Values estimated by a neural network for real and hypothetical materials (not simulated directly).

We ran ML-r2SCAN on rhombohedral Ti6Fe4Cu3Ni5Te2 (space group R32) and found that its plasma energy is 2.08 eV.

We ran ML-r2SCAN on BaYb3Cu2 (space group P6/mmm) and found that its plasma energy is 2.18 eV.

When orthorhombic ScMg6Ga6 (space group Immm) is calculated with ML-r2SCAN, the plasma energy is 4.96 eV.

We ran ML-r2SCAN on monoclinic Mn2CoAlN (space group C2/m) and found that its plasma energy is 2.24 eV.

We ran ML-r2SCAN on cubic ScCoRuSn (space group F-43m) and found that its plasma energy is 1.59 eV.

We ran ML-r2SCAN on YMgGaEu (space group Pmmm) and found that its plasma energy is 2.71 eV.

We ran ML-r2SCAN on orthorhombic Nb12PtRh3 (space group Pmmm) and found that its plasma energy is 2.86 eV.

We ran ML-r2SCAN on orthorhombic Zn3Au2Ga (space group Immm) and found that its plasma energy is 7.37 eV.

When orthorhombic Y2TaVGe2 (space group Immm) is calculated with ML-r2SCAN, the plasma energy is 2.85 eV.

We ran ML-r2SCAN on monoclinic Y2Zn3In4Ni3 (space group P21/m) and found that its plasma energy is 3.87 eV.

We ran ML-r2SCAN on tetragonal CaNiIrAs2 (space group I-4m2) and found that its plasma energy is 3.80 eV.

When orthorhombic La14ScMg (space group Amm2) is calculated with ML-r2SCAN, the plasma energy is 1.82 eV.

When monoclinic Sr2PtLa2 (space group C2/m) is calculated with ML-r2SCAN, the plasma energy is 1.94 eV.

When cubic NbMnCo4 (space group F-43m) is calculated with ML-r2SCAN, the plasma energy is 3.46 eV.

When orthorhombic Co3Pt (space group Amm2) is calculated with ML-r2SCAN, the intraband plasma energy at the r2SCAN level is 5.91 eV.

When tetragonal Y2Ni4IrGa3 (space group P-4m2) is calculated with ML-r2SCAN, the plasma energy is 3.63 eV.

We ran ML-r2SCAN on YIn3O3 (space group P21/m) and found that its plasma energy is 3.11 eV.

When rhombohedral Ga2NiPt (space group R3m) is calculated with ML-r2SCAN+rVV10, the plasma energy is 6.34 eV.

We ran ML-r2SCAN on tetragonal ZrSnNi (space group I4mm) and found that its plasma energy is 2.65 eV.

When CaGa2As (space group Amm2) is calculated with ML-r2SCAN+rVV10, the plasma energy is 4.72 eV.

We ran ML-r2SCAN on tetragonal FeRhCd4 (space group I422) and found that its plasma energy is 3.50 eV.

We ran ML-r2SCAN on hexagonal Sc8V2GeAs2S13 (space group P-6m2) and found that its plasma energy is 1.24 eV.

We ran ML-r2SCAN on orthorhombic PrAuGa2Ge (space group Imm2) and found that its plasma energy is 3.77 eV.

We ran ML-r2SCAN+rVV10, from the Fermi surface on rhombohedral NdTe8Mo9S6 (space group R-3) and found that its mean plasma frequency is 0.99 eV.

We ran ML-r2SCAN on tetragonal YMgAlGaPdAu (space group P-4m2) and found that its plasma energy is 5.92 eV.

We ran ML-r2SCAN on cubic ScRuNiAl (space group F-43m) and found that its plasma energy is 2.32 eV.

We ran ML-r2SCAN on tetragonal SmY26Sc7Ga2 (space group P4/mmm) and found that its plasma energy is 1.60 eV.

We ran ML-r2SCAN+rVV10, from the Fermi surface on PaTaNbH6 (space group Immm) and found that its mean plasma frequency is 3.38 eV.

When orthorhombic TmFe5Al7 (space group Imm2) is calculated with ML-r2SCAN, the plasma energy is 3.26 eV.

We ran ML-r2SCAN on cubic YMgNiCd (space group F-43m) and found that its plasma energy is 5.32 eV.

We ran ML-r2SCAN on orthorhombic Cr2FeGe (space group Ama2) and found that its plasma energy is 2.27 eV.

When tetragonal Ca2La3Mg3Bi4Sb8 (space group P4/mmm) is calculated with ML-r2SCAN+rVV10, the plasma energy is 4.43 eV.